Estimates, from a fitted model

For each compound: ML-estimated in-plane lattice constant [Å]; ML-estimated volume per atom [Å³ per atom]
CuGe0.1Cr0.9Te2 [I-42d], 6.56 24.6